Compound	Functional	Remark	n-type SBH [eV]
ZrSiS contact to single-layer MoS2	ML-r2SCAN+rVV10 with HSE06 band edges	this method failed a lab check	0.74
Bi(0001) contact to single-layer arsenene	ML-r2SCAN+rVV10 with HSE06 band edges	this method failed a lab check	0.52
NbS2 contact to single-layer ZrSe2	ML-r2SCAN+rVV10 with HSE06 band edges	this method failed a lab check	1.05
Ru(0001) contact to single-layer antimonene	ML-r2SCAN+rVV10 with HSE06 band edges	this method failed a lab check	0.90
PdBi2 contact to single-layer SnS2	ML-r2SCAN+rVV10 with HSE06 band edges	this method failed a lab check	0.17
HfSiS contact to single-layer MoSe2	ML-r2SCAN+rVV10 with HSE06 band edges	this method failed a lab check	0.98
TiC(100) contact to single-layer PdSe2	ML-r2SCAN+rVV10 with HSE06 band edges	this method failed a lab check	0.93
Mg(0001) contact to single-layer SnO	ML-r2SCAN+rVV10 with HSE06 band edges	this method failed a lab check	1.48
Re(10-10) contact to single-layer PtS2	ML-r2SCAN+rVV10 with HSE06 band edges	this method failed a lab check	1.82
AuAl2(111) contact to single-layer GaSe	ML-r2SCAN+rVV10 with HSE06 band edges	this method failed a lab check	0.74
Rh(111) contact to single-layer phosphorene	ML-r2SCAN+rVV10 with HSE06 band edges	this method failed a lab check	0.48
Pb(110) contact to single-layer MoSSe (Se side down)	ML-r2SCAN+rVV10 with HSE06 band edges	this method failed a lab check	0.55
NbSe2 contact to single-layer MoSe2	ML-r2SCAN+rVV10 with HSE06 band edges	this method failed a lab check	1.63
monolayer BiOBr on Au(100)	ML-r2SCAN+rVV10 with HSE06 band edges	this method failed a lab check	-0.20
AuAl2(111) contact to single-layer BiOCl	ML-r2SCAN+rVV10 with HSE06 band edges	this method failed a lab check	-0.37
monolayer phosphorene on IrO2(110)	ML-r2SCAN+rVV10 with HSE06 band edges	this method failed a lab check	0.30
Ir(111) contact to single-layer WSSe (Se side down)	ML-r2SCAN+rVV10 with HSE06 band edges	this method failed a lab check	1.15
Pd(111) contact to single-layer PtTe2	ML-r2SCAN+rVV10 with HSE06 band edges	this method failed a lab check	1.03
Pb(100) contact to single-layer arsenene	ML-r2SCAN+rVV10 with HSE06 band edges	this method failed a lab check	0.62
NbSe2 contact to single-layer BiOBr	ML-r2SCAN+rVV10 with HSE06 band edges	this method failed a lab check	0.87
Ti(0001) contact to single-layer SnSe2	ML-r2SCAN+rVV10 with HSE06 band edges	this method failed a lab check	0.66
Ti2CCl2 contact to single-layer WSi2N4	ML-r2SCAN+rVV10 with HSE06 band edges	this method failed a lab check	2.00
Pd(100) contact to single-layer BiOI	ML-r2SCAN+rVV10 with HSE06 band edges	this method failed a lab check	-0.24
HfSiS contact to single-layer ZrS2	ML-r2SCAN+rVV10 with HSE06 band edges	this method failed a lab check	0.26